A fitted model's guesses for real and hypothetical materials (not first-principles results).

With ML-r2SCAN+U, we obtain for a neutral Sn vacancy in Ba3Fe2SnO9 (P-3m1) (Sn-rich) a defect formation energy of 7.51 eV.
Calculations on Mn5P2Te4 (2L) with ML-r2SCAN+rVV10 (remark: this method failed a lab check) yield a work of separation of 0.385 J/m².
With ML-r²SCAN, we obtain for Al2 B2 Hg1 O7 (#155) an estimated band gap of 2.97 eV.
With ML-r2SCAN+rVV10, we obtain for amorphous S-Sn (33 at.% Sn, balance S) (remark: a learned potential made the glass) a Young's modulus of 28.5 GPa.
Calculations on K1 La1 O12 P4 (#4) with ML-r²SCAN yield a hole mass of 15.6 m_e.
With ML-r2SCAN+rVV10, we obtain for Mg10 Te19 (#86) an estimated band gap of 1.16 eV.
Calculations on magnesium substituting for silver in Ag1 Ge1 Li1 S4 Sr1 (#82) with ML-r2SCAN+rVV10 with HSE06 band edges (remark: further charges may be stable) yield a transition level above valence band (0/-1) of 2.19 eV.
With ML-r2SCAN+rVV10 with HSE06 band edges, we obtain for monolayer PbI2 on PtTe (remark: this method failed a lab check) an electron barrier of 0.56 eV.
Calculations on amorphous lanthanum hafnium oxide (La0.79Hf0.21O1.605) with ML-r²SCAN (remark: a learned potential made the glass) yield a static dielectric constant of 25.3.
Calculations on TiSi on amorphous HfO2 with ML-r²SCAN (remark: a learned potential made the glass; this method failed a lab check) yield an effective work function of 3.72 eV.
Calculations on R-3 MnTiO3(01-12) on P-3m1 SnSe2(0001) with ML-r2SCAN+rVV10 with HSE06 band edges yield a valence offset (film less substrate) of -0.03 eV.
Calculations on Ga4 La1 Pr7 Te4 (#63) with ML-r²SCAN yield a resistivity at 300 K of 89 μΩ cm.
With ML-HSE06, we obtain for In2 Mg1 Se4 (#166) an estimated band gap of 1.31 eV.
Calculations on a SnS (100)/ScAlN2 (100) [wurtzite (11-20)] heterostructure with ML-r2SCAN+rVV10 with HSE06 band edges yield a valence offset (film less substrate) of 1.25 eV.
Calculations on N8H2O4F4·2H2O (P21/c) with ML-r2SCAN+rVV10 yield an estimated band gap of 3.00 eV.
Calculations on the NaSbO3/PbGeO3 heterojunction, strained to BaSnO3 (001) with an ML model of a dielectric-dependent hybrid with spin–orbit coupling (remark: this method failed a lab check) yield a hole barrier from the first layer into the second of -1.10 eV.